Neural-network predictions for known or invented materials (not simulated directly)

According to ML-r2SCAN+rVV10 shifted to the HSE06 gap, Rb₃TaTeSe₃ (R3m) has a refractive index at 589 nm (across c) of 2.32.

According to ML-r2SCAN, AgMgCuF6 (C2/c) has a distance to the next valence band of its spin of 0.007 eV.

According to ML-r2SCAN shifted to the HSE06 gap, Ca3Gd2(SbO4)4 (P21/c) has a birefringence at long wavelengths of 0.0228.

According to ML-r2SCAN+rVV10, Si₃Sn₂Te₅Se₃ (P2₁/c) has a vibrational free energy (100 K) of 20.0 meV/atom.